Values estimated by a neural network for materials that may not exist (not calculations).

ML-r²SCAN+rVV10 gives monoclinic ordered Ba3P1.5As0.5 (No. 14) a bulk/shear modulus ratio of 3.44.
ML-r²SCAN+U predicts that CsNiAsO4 (Pnma) has a magnon bandwidth of 8.6 meV.
ML-r2SCAN predicts that Sr3Y8Zn9Ag4 (P4mm) has a longitudinal elastic wave velocity (v_l) of 3.92 km/s.
ML-r²SCAN shifted to the HSE06 gap gives sodium trimetaphosphate (NaPO3) an ideal PCE at 0.5 μm absorber thickness (direct transitions only) of 0.0 %.
ML-r²SCAN+rVV10 predicts that a beryllium(0001)/Ti-terminated titanium tin carbide (0001) stack (remark: this method failed a lab check) has a contact angle (CA) of 4 deg.
ML-r2SCAN gives orthorhombic Lu2Cu2O5 (No. 33) a zero-point energy correction of 58.0 meV/atom.
ML-r2SCAN predicts that Nd2Zr3O8Br2 (Pbcn) (at 300 K) has a phonon thermal diffusivity D_ph of 1.31 mm²/s.
ML-r2SCAN predicts that monoclinic Ti2PdGe2 (No. 12) has a hyperbolic spectral bandwidth Δ(ħω) of 0.000 eV.